Machine-learning estimates, not calculations

ML-r2SCAN+rVV10 run on Fd-3m TiW(111) [bcc (111)] on Pm-3m ZrRu(110) finished: work of separation per unit area = 3.82 J/m^2